These calculated values have been blurred a little, so none is exact

[approximate DFT-HSE06] zinc blende indium phosphide, defect pair of a N substitutional on P and a Si substitutional on In: binding energy (positive if they attract) (N_P(0) + Si_In(+1) → N_P–Si_In(+1)) = -0.57 eV
[approximate DFT-r2SCAN] boron nitride [F-43m], Ru hopping between interstitial positions, zinc-blende, q = +2: migration barrier (in all three dimensions) = 4.19 eV
[approximate DFT-HSE06] cubic indium oxide, defect pair of a Mg substitutional on In and a Zr substitutional on In: binding energy (positive if they attract) (Mg_In(-1) + Zr_In(+1) → Mg_In–Zr_In(0)) = 0.74 eV
[approximate DFT-HSE06] zinc blende gallium arsenide, defect pair of a Si substitutional on As and an As vacancy: transition level above valence band (+2/0) = 0.26 eV